Predictions of a model fitted to DFT for materials that may not exist (not calculations)

triclinic Pb2Cu3EuRaBaO8 (P-1) / ML-DFT (r2SCAN) / slope of Eg versus pressure 7 meV/GPa